ML estimates for possibly hypothetical materials (not simulated directly).

Within ML-DD-r²SCANH, Li6 O4 in No. 156 is found to have a predicted VBM–CBM gap of 7.02 eV. Al5 Ca4 Ir2 Mg3 Si1 in No. 12 was studied in ML-HSE, where its predicted VBM–CBM gap equals 0.00 eV. Within ML-HSE, cuspidine-type La4Ga2O9 is found to have a predicted VBM–CBM gap of 5.30 eV. Within ML-HSE, Ba3 O9 Ti1 Y2 in No. 164 is found to have a predicted VBM–CBM gap of 0.00 eV. Within ML-HSE, In1 Nd4 Ni4 in No. 71 (remark: 4f levels left out) is found to have a predicted VBM–CBM gap of 0.00 eV. Within ML-HSE, Si14H16N2O2 in P21 is found to have a predicted VBM–CBM gap of 3.17 eV. Hf2 N1 Sc1 in No. 71 was studied in ML-HSE, where its predicted VBM–CBM gap equals 0.00 eV. Within ML-HSE, Ho2 Mn1 Sc1 Se6 in No. 14 (remark: 4f levels left out) is found to have a predicted VBM–CBM gap of 0.48 eV. Ge2SiS4 in P21/c was studied in ML-HSE, where its predicted VBM–CBM gap equals 2.99 eV. Within ML-HSE, Ti4MnVSb8Se20 in Pmm2 is found to have a predicted VBM–CBM gap of 0.56 eV. Within ML-HSE, In2 Ni1 Sc6 in No. 189 is found to have a predicted VBM–CBM gap of 0.00 eV. Within ML-DD-r²SCANH with spin-orbit coupling, Ba1 O6 Pb1 Sr1 Zr1 in No. 216 is found to have a predicted VBM–CBM gap of 4.79 eV.